Output of a DFT surrogate for real and hypothetical materials (not calculations):

With ML-r2SCAN shifted to the HSE06 gap, we obtain for F$_{12}$InKNpRb$_3$ (R3) a refractive index at 589 nm of 1.5. Calculations on Br$_{10}$Li$_3$Rb$_4$ (I4/mmm) with ML-r2SCAN+rVV10 yield a lowest plasma frequency of 0.0 eV. With ML-r2SCAN+rVV10, we obtain for Sc10Cr3Sb3 (Amm2) a states at Fermi level of 0.51 per eV per atom. Calculations on In$_6$SrY$_5$ (Immm) with ML-r2SCAN yield a reflectance (dip in reflectance) of 58 %. With ML-r2SCAN+rVV10, we obtain for Pt3Sn(111) on MoO2(−101) (tugarinovite structure) (remark: this method failed a lab check) a contact angle of 119 degrees. With ML-r2SCAN, we obtain for AuBaIn$_2$Sn (I4mm) a reflectance (450 nm) of 59 %. With ML-r2SCAN, we obtain for Ba3La2Al6Si3Ge4 (Cm) a sunlight absorbed by an opaque piece of 48 %. With ML-r2SCAN shifted to the HSE06 gap, we obtain for Li2MnSiS4 (Pmn21) a birefringence at long wavelengths of 0.04.